{"compound": "amorphous Al64Sr16Si11B9 oxide", "method": "ML-r²SCAN+rVV10", "remark": "a learned potential made the glass", "formation energy [eV/atom]": -3.17}
{"compound": "a-Co–Fe–B–P (32 at.% Co, 31 at.% Fe, 27 at.% B and 10 at.% P)", "method": "ML-r²SCAN", "remark": "a learned potential made the glass", "formation energy [eV/atom]": -0.09}
{"compound": "melt-quenched amorphous zirconium tantalum hafnium oxide (Ta/(Zr+Ta+Hf) = 0.14, Hf/(Zr+Ta+Hf) = 0.06)", "method": "ML-r²SCAN+rVV10", "remark": "a learned potential made the glass", "formation energy [eV/atom]": -3.58}
{"compound": "melt-quenched amorphous Sn–Te–S (8 at.% Sn, 78 at.% Te and 14 at.% S)", "method": "ML-r²SCAN+rVV10", "remark": "a learned potential made the glass", "formation energy [eV/atom]": 0.05}
{"compound": "melt-quenched amorphous germanium silicon tantalum oxide (Si/(Ge+Si+Ta) = 0.31, Ta/(Ge+Si+Ta) = 0.22)", "method": "ML-r²SCAN+rVV10", "remark": "a learned potential made the glass", "formation energy [eV/atom]": -2.40}
{"compound": "melt-quenched amorphous silicon boron tantalum oxide (B/(Si+B+Ta) = 0.14, Ta/(Si+B+Ta) = 0.1)", "method": "ML-r²SCAN+rVV10", "remark": "a learned potential made the glass", "formation energy [eV/atom]": -2.93}
{"compound": "melt-quenched amorphous Si–As–Te–S (6 at.% Si, 20 at.% As, 60 at.% Te and 14 at.% S)", "method": "ML-r²SCAN+rVV10", "remark": "a learned potential made the glass", "formation energy [eV/atom]": 0.02}
{"compound": "melt-quenched amorphous HfSiON (27.9 at.% Hf, 6.5 at.% Si, 59 at.% O and 6.6 at.% N)", "method": "ML-r²SCAN+rVV10", "remark": "a learned potential made the glass", "formation energy [eV/atom]": -3.36}
{"compound": "amorphous Fe51B20Co21Te8", "method": "ML-r²SCAN", "remark": "a learned potential made the glass", "formation energy [eV/atom]": 0.04}
{"compound": "melt-quenched amorphous Mo–C (53 at.% Mo and 47 at.% C, ρ = 1.848 g/cm³)", "method": "ML-r²SCAN+rVV10", "remark": "a learned potential made the glass", "formation energy [eV/atom]": 0.42}
{"compound": "amorphous Hf15Ga19Te66", "method": "ML-r²SCAN+rVV10", "remark": "a learned potential made the glass", "formation energy [eV/atom]": -0.37}
{"compound": "melt-quenched amorphous As–Te–Se (16 at.% As, 57 at.% Te and 27 at.% Se)", "method": "ML-r²SCAN+rVV10", "remark": "a learned potential made the glass", "formation energy [eV/atom]": 0.08}
{"compound": "amorphous Sn52P7Te41", "method": "ML-r²SCAN+rVV10", "remark": "a learned potential made the glass", "formation energy [eV/atom]": -0.03}
{"compound": "amorphous Te54Ti22Al17Zr7 oxide", "method": "ML-r²SCAN+rVV10", "remark": "a learned potential made the glass", "formation energy [eV/atom]": -2.06}
{"compound": "melt-quenched amorphous W–Si–P (13 at.% W, 67 at.% Si and 20 at.% P)", "method": "ML-r²SCAN", "remark": "a learned potential made the glass", "formation energy [eV/atom]": 0.17}
{"compound": "melt-quenched amorphous tantalum germanium aluminum oxide (Ge/(Ta+Ge+Al) = 0.33, Al/(Ta+Ge+Al) = 0.2)", "method": "ML-r²SCAN+rVV10", "remark": "a learned potential made the glass", "formation energy [eV/atom]": -2.63}